# Machine-learning estimates for known or invented materials (not first-principles results)

ML-r2SCAN+U run on BaNi3O4 (space group Cmmm, #65) finished: hole effective mass mp* = 1.18 m_e